Machine-learned estimates follow: all values approximate what the named method would give, and none is a calculation or measurement. Some random noise has been added.

Applied to a layer of CuZn(110) on a substrate of CoSi(110) (FeSi structure) with fluorine at 3.7 atoms per nm² sandwiched between them (remark: not checked against measurements), ML-r2SCAN gives the work of adhesion (energy per area to part the interface into relaxed surfaces, leaving the impurity where the energy is lower) as 1.2 J/m2.
The ML-r²SCAN+rVV10 functional places the work of separation for the Sn(100)-on-TaN(110) (rock salt structure) interface carrying nitrogen at a coverage of 1/2 ML (remark: this method has passed no lab check, and failed one on pairs that react) at 0.5 J/m2.
As for the Pt(111)-on-B-terminated ReB2(0001) (rhenium diboride structure) interface carrying 5.9e14 sulfur atoms per square centimetre (remark: not checked against measurements), the interfacial work of separation (both surfaces relaxed, impurity retained by the one that binds it more strongly) with ML-r2SCAN comes out at 0.10 J/m2.
Checked the ML-r²SCAN+rVV10 interfacial work of separation for Pb(001) deposited over carbon at 1.11 monolayer coverage on TaN-terminated TaN(11-21) (ε-TaN structure) (remark: this method has passed no lab check, and failed one on pairs that react) and got about 1.4 J/m2.
In this work, the impurity-modified work of separation for LiTaO3(11-20) (lithium niobate structure) coated with TiN(001), with 13.5 atoms of manganese per square nanometre at the boundary (remark: this method failed a lab check: a work of adhesion's change between two substrates) at the ML-r²SCAN+rVV10 level is 2.2 J/m2.
With ML-r²SCAN+rVV10, the relaxed work of separation (cost per unit area of detaching the film, with the impurity on the more favourable face) for the Ag(001)/Si-terminated V3Si(111) (A15 structure) stack with phosphorus at a dose of 7.9e14 cm^-2 between the layers (remark: this method has passed no lab check, and failed one on pairs that react) is 1.1 J/m2.
If ML-r2SCAN is used for Au(111) bonded to NbN(001) (rock salt structure) with nitrogen at a dose of 8.4e14 cm^-2 in between (remark: not checked against measurements), the resulting interfacial work of separation (both surfaces relaxed, impurity retained by the one that binds it more strongly) is 0.5 J/m2.
The ML-r2SCAN prediction for the relaxed interfacial work of separation of a film of Ag(111) on YF3(111) (β-YF3 structure) with 6.7e14 zirconium atoms per square centimetre at the interface (remark: not checked against measurements) is about 1.1 J/m2.
In the case of B-terminated ScB2(0001) (aluminium diboride structure) coated with CoAl(110), with 1.1e15 atoms/cm² of fluorine at the boundary (remark: this method has passed no lab check, and failed one on pairs that react), the relaxed interfacial work of separation from ML-r²SCAN+rVV10 is 0.3 J/m2.
The ML-r²SCAN+rVV10 functional places the relaxed work of separation (cost per unit area of detaching the film, with the impurity on the more favourable face) for Cd(0001) on B-terminated AlB2(0001) (aluminium diboride structure) with 1.8 atoms/nm² of fluorine where the two meet (remark: this method has passed no lab check, and failed one on pairs that react) at 1.1 J/m2.
For PdCoO2(01-12) (delafossite structure) coated with Rh(111), with 13.1 carbon atoms per square nanometre at the boundary (remark: not checked against measurements), the ML-r2SCAN relaxed work of separation (impurity left on the energetically preferred surface) is about 1.2 J/m2.
Going by ML-r2SCAN, the work of separation after relaxation for the Al(111)/LaB6(111) (calcium hexaboride structure) interface after the addition of chromium at an areal density of 9.0 nm^-2 (remark: not checked against measurements) should be about 2.8 J/m2.
Going by ML-r2SCAN, the relaxed adhesion energy (work per area to split the interface, minimized over which surface keeps the impurity) for Nb(110)/Ta2C(0001) (anti-CdI2 structure) with hydrogen at 9.0 atoms per nm² between film and substrate (remark: not checked against measurements) should be 3.96 J/m2.
The ML-r²SCAN+rVV10 prediction for the relaxed work of separation of the interface between Sb(0001) and TiSi2(111) (C54 structure) containing an amount of hydrogen equivalent to 0.57 ML (remark: this method has passed no lab check, and failed one on pairs that react) is about 0.6 J/m2.
The table lists the ML-r²SCAN+rVV10 work of adhesion (energy per area to part the interface into relaxed surfaces, leaving the impurity where the energy is lower) for the interface between Rh(001) and Ga2O3(11-20) (corundum structure) containing boron at 13.0 atoms per nm² (remark: this method failed a lab check: a work of adhesion's change between two substrates) as about 2.6 J/m2.
For a system consisting of the Re(0001)/MoO2(-101) (tugarinovite structure) boundary decorated with manganese impurities at 8.6e14 cm⁻² (remark: not checked against measurements), the ML-r2SCAN relaxed work of separation (cost per unit area of detaching the film, with the impurity on the more favourable face) is about 2.56 J/m2.
Next is the Au(001)/IrO2(110) (rutile structure) junction incorporating 8.8 atoms/nm² of fluorine (remark: not checked against measurements), where ML-r2SCAN puts the film-substrate work of separation (including relaxation, with the impurity remaining on the surface where it is more stable) at about 1.62 J/m2.
We consider the Ba(110)/Sc2O3(110) (bixbyite structure) stack with an amount of fluorine equivalent to 1.88 ML between the layers (remark: not checked against measurements), for which the ML-r2SCAN relaxed work of separation (impurity left on the energetically preferred surface) is 1.24 J/m2.
